Al2YO4Br (No. 123) was studied in ML-HSE06 hybrid DFT, where its electronic polarizability α_e equals 11.7 Å³ per formula unit.

Within ML-HSE06 hybrid DFT, SrGe4CeO7 (No. 1) is found to have an electronic polarizability α_e of 28.9 Å³ per formula unit.

Within ML-r2SCAN meta-GGA, As2OF4 (No. 15) is found to have an electronic polarizability α_e of 9.4 Å³ per formula unit.

Sc2Te2S (No. 60) was studied in ML-r²SCAN and r²SCAN+rVV10, where its electronic polarizability α_e equals 24.4 Å³ per formula unit.

CrVW2O8 (C2/m) was studied in ML-HSE06 hybrid DFT, where its electronic polarizability α_e equals 20.4 Å³ per formula unit.

Within ML-r2SCAN meta-GGA, MgCaO2 (No. 62) is found to have an electronic polarizability α_e of 5.01 Å³ per formula unit.

HfNi6O8 (No. 225) was studied in ML-r²SCAN+U and HSE06, where its electronic polarizability α_e equals 19.5 Å³ per formula unit.

Al2Cu2SeS3 (No. 5) was studied in ML-HSE06 hybrid DFT, where its electronic polarizability α_e equals 21.9 Å³ per formula unit.

Within ML-r²SCAN+rVV10 and HSE06, Cr2Ge4S13 (No. 2) is found to have an electronic polarizability α_e of 65.2 Å³ per formula unit.

Within ML-r2SCAN meta-GGA, IrCd3O6 (No. 167) is found to have an electronic polarizability α_e of 21.9 Å³ per formula unit.

LiGeLaO4 (I-4) was studied in ML-r2SCAN meta-GGA, where its electronic polarizability α_e equals 9.9 Å³ per formula unit.

SnMn2CuO6 (No. 1) was studied in ML-r²SCAN+U and HSE06, where its electronic polarizability α_e equals 15.7 Å³ per formula unit.

WScCa2O6 (No. 14) was studied in ML-r²SCAN+U and HSE06, where its electronic polarizability α_e equals 15.7 Å³ per formula unit.

Within ML-HSE06 hybrid DFT, K2Si2O5 (I4/m) is found to have an electronic polarizability α_e of 9.8 Å³ per formula unit.

Within ML-r2SCAN meta-GGA, Al2ZnSiP4 (No. 121) is found to have an electronic polarizability α_e of 26.7 Å³ per formula unit.

Within ML-HSE06 hybrid DFT, Ra3GeO5 (I4/mcm) is found to have an electronic polarizability α_e of 18.8 Å³ per formula unit.